Neural-network predictions for known or invented materials (not calculations):

Formula  Symmetry  Functional  Wavelength (dip in reflectance) [nm]
aluminum vanadium gallium sulfide (Al₂V₃₀Ga₃S)  P-62m, no. 189  ML-r2SCAN  487
Sc-Al compound Sc₃Al₄  I4/mmm, no. 139  ML-r2SCAN  505
Be6Nb10Sb3Se11  F-43m  ML-r2SCAN  505
Hf-Ti-Nb-Ag compound HfTiNbAg  P4mm, no. 99  ML-r2SCAN  441
Sc-Nb-Ru compound ScNbRu₂  P4/mmm, no. 123  ML-r2SCAN  479
barium nickel antimonide (BaNi₂Sb₂)  P2₁/m, no. 11  ML-r²SCAN+rVV10  482
CrPd6Zn5  Cmmm  ML-r2SCAN  499
Ga-Sn compound Ga₃Sn₄  P6/mmm, no. 191  ML-r2SCAN  548